Approximate values from a learned model for real and hypothetical materials.

With ML-r²SCAN, we obtain for BSiON glass (20 at.% B, 17.8 at.% Si, 55.3 at.% O and 6.8 at.% N) (remark: a learned potential made the glass) a static dielectric constant of 3.83. Calculations on La3BiSe6 (space group R-3, no. 148) with ML-r²SCAN yield a r2SCAN-calculated ε_inf of 7.17. Calculations on a film of potassium (110) on lanthanum scandate (001) with ML-r2SCAN+rVV10 with HSE06 band edges yield an n-type barrier height of 1.51 eV. With ML-r2SCAN+rVV10, we obtain for Al-Ga-O glass (cation ratio Al:Ga = 60:40) (remark: a learned potential made the glass) a mass density (ρ) of 4.02 g/cm^3. Calculations on LiLa2S3 (space group P-3m1, no. 164) with ML-PBEsol yield an electrical resistivity at 300 K of 75 μΩ cm. With ML-r2SCAN+rVV10, we obtain for P63mc ZnS(0001)B [4H polytype] on I4/mcm Hf2Si(101) (remark: this method failed a lab check) a work of interfacial separation of 2.37 J/m2. With ML-PBEsol, we obtain for V12Sn6W2C3N6 (space group P1, no. 1) a bulk elastic modulus of 171 GPa. With ML-r2SCAN with HSE06's shift, we obtain for amorphous Zr76In13Al11 oxynitride with 9% N (remark: a learned potential made the glass; this method failed a lab check) a predicted Tauc bandgap Eg of 4.02 eV. With ML-r²SCAN, we obtain for a solid solution of barium in rhodium at a temperature of 900 K a Gibbs free energy of grain boundary segregation of -2.12 eV. With ML-r2SCAN+rVV10 with HSE06 band edges, we obtain for Pnma SrV2O6(001) on F-43m InSb(111)A a valence band offset of SrV2O6 with respect to InSb of -3.82 eV. With ML-r²SCAN, we obtain for the (001) surface of Zr2Ag2GeSi (space group Pmma) a work function Φ of 4.17 eV. Calculations on one aluminum and one yttrium atom with their lattice sites swapped in Y3AlBi2 (space group Ibam, no. 72) (charge: 0) with ML-r2SCAN+rVV10 yield a defect formation energy E_form of a closely spaced antisite pair of 2.88 eV. With ML-r2SCAN+rVV10, we obtain for C2/c CaGa4O7(20-1) on P3221 SiO2(01-11) (remark: this method failed a lab check) a work of interfacial separation of 2.43 J/m2. Calculations on the cubic osmium monosilicide (100)/monoclinic arsenic triselenide (010) heterojunction with ML-r2SCAN+rVV10 with HSE06 band edges yield a valence band offset of OsSi with respect to As2Se3 of 0.66 eV. With ML-HSE06 with spin–orbit coupling, we obtain for the CdSeTe (12.5% Te)/In0.25Al0.25Ga0.5As0.9375Sb0.0625 interface, pseudomorphic on GaAs(001) (remark: this method failed a lab check) a conduction band offset of In0.25Al0.25Ga0.5As0.9375Sb0.0625 with respect to CdSe0.875Te0.125 of 0.59 eV. Calculations on Te-Se-Ge glass (33 at.% Se and 22 at.% Ge, balance Te) with ML-r2SCAN+rVV10 (remark: a learned potential made the glass) yield a mass density (ρ) of 4.92 g/cm^3.